Estimates, from a fitted model

For each compound: ML-estimated band gap [eV]; ML-estimated Debye temperature θ_D [K]; ML-estimated compression modulus [GPa]
SrAl2Te0.2S3.8 4.33, 320, 42
Ba2P2S3O2 3.15, 230, 31
Ti0.96Mg0.04O2 3.22, 720, 200
Cd0.7Mg0.3Se 2.46, 200, 51
Ca2VBrO4 [Pbcm] 3.28, 370, 59
As0.64Ge0.36 1.01, 250, 34
CsSb0.94Cr0.06O2 [C2/c] 2.16, 170, 25
Ti0.95Cu0.05O2 3.13, 670, 200